1L ZrSe3 in contact with TaSe2 was studied in ML-r²SCAN+rVV10, where its unrelaxed work of separation equals 0.30 J/m². 1L HfS2 in contact with MoSi2(110) was studied in ML-r²SCAN+rVV10, where its unrelaxed work of separation equals 0.76 J/m². 1L MoTe2 in contact with NbN(100) was studied in ML-r²SCAN+rVV10, where its unrelaxed work of separation equals 1.15 J/m². Within ML-r²SCAN+rVV10, 1L SnS in contact with NbN(100) is found to have a unrelaxed work of separation of 1.60 J/m². monolayer PdS2 on Bi(01-12) was studied in ML-r²SCAN+rVV10, where its unrelaxed work of separation equals 0.37 J/m². Within ML-r²SCAN+rVV10, 1L MoSSe (Se side down) in contact with Ti3C2Cl2 is found to have a unrelaxed work of separation of 0.29 J/m². Within ML-r²SCAN+rVV10, 1L MoSe2 in contact with RhTe2 is found to have a unrelaxed work of separation of 0.33 J/m². 1L Bi2Te3 in contact with Ta(100) was studied in ML-r²SCAN+rVV10, where its unrelaxed work of separation equals 4.27 J/m². monolayer antimonene on Tl(0001) was studied in ML-r²SCAN+rVV10, where its unrelaxed work of separation equals 0.49 J/m². monolayer Bi2Te3 on TaN(110) was studied in ML-r²SCAN+rVV10, where its unrelaxed work of separation equals 2.73 J/m². 1L ZrSe2 in contact with IrO2(110) was studied in ML-r²SCAN+rVV10, where its unrelaxed work of separation equals 0.40 J/m². 1L PdSe2 in contact with Nb2CS2 was studied in ML-r²SCAN+rVV10, where its unrelaxed work of separation equals 0.31 J/m². 1L HfSe2 in contact with Pt(111) was studied in ML-r²SCAN+rVV10, where its unrelaxed work of separation equals 1.07 J/m². Within ML-r²SCAN+rVV10, 1L WSe2 in contact with CoSi2(111) is found to have a unrelaxed work of separation of 0.38 J/m². Within ML-r²SCAN+rVV10, 1L InSe in contact with PdTe2 is found to have a unrelaxed work of separation of 0.28 J/m². Within ML-r²SCAN+rVV10, 1L WSi2N4 in contact with TiTe2 is found to have a unrelaxed work of separation of 0.28 J/m². Within ML-r²SCAN+rVV10, 1L Sb2Te3 in contact with Sc(0001) is found to have a unrelaxed work of separation of 4.09 J/m². 1L WSi2N4 in contact with Nb(110) was studied in ML-r²SCAN+rVV10, where its unrelaxed work of separation equals 0.46 J/m². 1L SnSe2 in contact with Al(100) was studied in ML-r²SCAN+rVV10, where its unrelaxed work of separation equals 5.86 J/m². Within ML-r²SCAN+rVV10, 1L BiOCl in contact with Pb(111) is found to have a unrelaxed work of separation of 0.29 J/m². Within ML-r²SCAN+rVV10, 1L SnO in contact with HfTe2 is found to have a unrelaxed work of separation of 0.20 J/m². 1L TiS3 in contact with Co(10-10) was studied in ML-r²SCAN+rVV10, where its unrelaxed work of separation equals 3.09 J/m². 1L GaS in contact with AuIn2(111) was studied in ML-r²SCAN+rVV10, where its unrelaxed work of separation equals 0.28 J/m².